# Surrogate-model predictions for known or invented materials (not calculations)

ML-r2SCAN run on Ba2CuSeO6 (space group P-1), (010) surface, from the bulk band edges finished: IP = 4.70 eV
ML-HSE06 run on Ca4PAt5(110) slab (space group C2/m), from the bulk band edges finished: IP = 5.45 eV
ML-HSE06 run on La3NO3(001) slab (space group Pnma), from the bulk band edges finished: IP = 4.21 eV
ML-HSE06 run on IrZn2CaO6(11-1) slab (space group C2/c), from the bulk band edges finished: IP = 6.48 eV
ML-r2SCAN run on CdSiP2(120) slab (space group Pbcm), from the bulk band edges finished: IP = 5.41 eV
ML-HSE06 run on Mo4Cr2O9(10-10) slab (space group P-3), from the bulk band edges finished: IP = 5.40 eV
ML-r2SCAN run on RhKRb2F6(111) slab (space group Fm-3m), from the bulk band edges finished: IP = 3.82 eV
ML-HSE06 run on ordered Zr0.5Hf0.5O2(100) slab (space group I4_1/amd), from the bulk band edges finished: IP = 8.18 eV